# Neural-network predictions for materials that may not exist (not calculations)

ML-r²SCAN predicts that a neutral oxygen vacancy defect (VO) in lanthanum technetium oxide (La2Tc2O7) (Fd-3m) (O-rich conditions) has a defect formation energy of 4.90 eV.

ML-r²SCAN+rVV10 predicts that a neutral oxygen vacancy defect (VO) in aluminum tin oxide (AlSnO3) (P-31m) (O-rich conditions) has a defect formation energy of 4.50 eV.

ML-r²SCAN+rVV10 predicts that monolayer ZrS3 on Ag(100) has a unrelaxed work of separation of 0.77 J/m².

ML-r²SCAN predicts that barium magnesium fluoride (BaMg2F6) (C2/m) (remark: without LO-TO splitting) has a top optical phonon of 530 cm-1.

ML-r²SCAN gives boron dissolved at low concentration in alpha-Cr a heat of solution from its element of 0.78 eV.

ML-r²SCAN gives manganese palladium aluminum boride (Mn2PdAl2B2) (P2/m) a shear modulus of 97 GPa.

ML-r²SCAN+rVV10 with HSE06 band edges predicts that monolayer phosphorene on Sn(100) (remark: this method failed a lab check) has an electron barrier of 0.45 eV.

ML-r²SCAN+rVV10 gives glassy Sn0.45Zn0.23Al0.24Ga0.08Ox (remark: a learned potential made the glass) a density of 5.64 g/cm³.